Ra4Nb4O11 (space group P3), (10-11) surface
functional: ML-r²SCAN
E_surf: 0.98 J m-2

bilayer TaOsS4
functional: ML-r2SCAN+rVV10
remark: this method failed a lab check
energy per unit area required to separate the layers: 0.362 J m-2

GaAs0.625P0.375/ZnSe on AlAs0.4375P0.5625(001)
functional: ML-HSE06 with spin–orbit coupling
remark: this method failed a lab check
valence band offset ΔE_v (positive if lower in the second layer): 0.70 eV

Ba8Sc4ZnSb9P (space group P21/m)
functional: ML-r2SCAN+rVV10
bulk modulus B: 36.1 GPa

amorphous Ga0.5B0.5O1.09N0.27/4H-SiC heterojunction
functional: ML-r2SCAN with hybrid band edges
remark: a learned potential made the glass; this method failed a lab check
conduction band offset ΔE_c (positive if lower in the semiconductor): 0.50 eV

Tl(0001) on YOF(0001) (rhombohedral oxyfluoride structure)
functional: ML-r2SCAN+rVV10
remark: this method failed a lab check
reversible work per unit area to separate the interface into two free surfaces: 0.32 J m-2

Co2Ti3O8 (space group R-3m)
functional: ML-GW (G0W0@r2SCAN)
estimated band-gap energy: 2.22 eV

TaNbN2O2 (space group P1), N_O
functional: ML-r2SCAN with HSE06 band edges
remark: further charges may be stable
acceptor ionization energy (0/-1): 0.59 eV